Machine-learning estimates for materials that may not exist

Calculations on the ML GeS/NiSi₂(111) interface with ML-r2SCAN+rVV10 yield a W_ad (unrelaxed) of 1.08 J/m2.